A fitted model's guesses for materials that may not exist

- Eu$_{2}$SiB$_{3}$ [Fmmm]: ML-r²SCAN C12 24 GPa
- Ti$_{4}$GaAl$_{3}$ [Pmmm]: ML-r²SCAN C12 90 GPa
- Ta$_{2}$OsSi$_{6}$ [C222]: ML-r²SCAN C12 99 GPa
- Ca$_{2}$Co$_{3}$AuSi$_{4}$ [P$\bar{4}$m2]: ML-r²SCAN C12 56 GPa
- Nb$_{3}$Al$_{4}$CuPd$_{3}$Ru [Pm]: ML-r²SCAN C12 133 GPa
- Ir4InSn6 [Cm]: ML-r²SCAN C12 92 GPa
- HfZnGa [P63/mmc]: ML-r²SCAN C12 78 GPa
- Fe$_{5}$Bi$_{6}$Zn [Immm]: ML-r²SCAN C12 40 GPa
- PtVRh$_{6}$ [Cmmm]: ML-r²SCAN C12 209 GPa
- LaMo(PO$_{4}$)$_{2}$ [P$\bar{3}$m1]: ML-r2SCAN+U C12 95 GPa
- Zn$_{2}$P$_{2}$Se$_{6}$ [P$\bar{1}$]: ML-r2SCAN+rVV10 C12 20 GPa
- Pt$_{4}$V$_{2}$O$_{9}$ [Cc]: ML-r2SCAN+U C12 150 GPa
- MnCoRh$_{2}$ [I4/mmm]: ML-r²SCAN C12 150 GPa
- Ag₂BeCs₂Te₂P [P2₁, #4]: ML-r2SCAN+rVV10 and r2SCAN C12 19 GPa
- Si$_{5}$Se$_{7}$ [P$\bar{3}$m1]: ML-r2SCAN+rVV10 C12 40 GPa
- Mn3GeTe [Pnma]: ML-r²SCAN C12 29 GPa